Estimates, from a fitted model

compound | ML-estimated κ_L [W/(m K)]
YbMg2O2 is 7.4
La0.94Fe4Sb9.664N2.416 is 1.86
ZnTl2Te4Sn is 0.382
Ca5Ga2Sb6 is 1.20
GeS0.3Se0.7 is 1.86
Eu3AlAs3 is 1.59
Cu7Ho5S6 is 2.92
Ce0.91Ru0.7Fe3.3Sb11.97 is 1.48
Ce4Ga21Pd10 is 2.03
CrLiSe2 is 2.03
EuNiSb is 3.76
CaNi6Si4 is 4.89
BaNiSb is 2.69
NaCd2GeAs3 is 0.93
Ag3SnSb7 is 0.78
PbBi4Se7 is 1.14